Output of a DFT surrogate for real and hypothetical materials (not calculations).

ML-r2SCAN meta-GGA run on NiCuSn in F-43m finished: largest atom-resolved magnetic moment = 0.23 μ_B
ML-r2SCAN meta-GGA run on Ti12Co4As6Rh in R-3m finished: smallest intraband plasma frequency = 1.4 eV
ML-r2SCAN meta-GGA run on Cu9LaLi2 in R-3m finished: (ρλ)_max (worst transport axis) = 19 ×10⁻¹⁶ Ω m²
ML-r2SCAN meta-GGA run on GaInAl2LuLa in P-4m2 finished: interband part of Im ε(ω) at a photon energy of 5 eV = 7.2
ML-r2SCAN meta-GGA run on Ca6La3Ge3Pt2 in Pmma finished: interband part of Im ε(ω) at a photon energy of 1.25 eV = 20
ML-r2SCAN meta-GGA run on Pt3IrCo2Zr6Tm in C222 finished: interband part of Im ε(ω) at a photon energy of 1.25 eV = 34
ML-r²SCAN shifted to the HSE06 gap run on Na3Y2In3O9 in Amm2 finished: n (E ∥ c, λ = 589 nm) = 1.9
ML-r2SCAN meta-GGA run on InAlTeO6 in P321 finished: F_vib including zero-point energy at 600 K = -11 meV per atom
ML-r2SCAN meta-GGA run on TiRu3La3 in Cmcm finished: ω_p,max = 3.0 eV
ML-r²SCAN+U shifted to the HSE06 gap run on Fe3NiO8 in P-1 finished: energy at which direct absorption first reaches 1 per micrometre = 1.7 eV
ML-r2SCAN meta-GGA run on Al5ZnCo2Pt2 in P4/mbm finished: reflectivity at the dip wavelength = 46 %
ML-r²SCAN+U run on Co8NiSr15Sb8O48 in P1 finished: energy change from FM to the most stable non-FM ordering = -41 meV per magnetic atom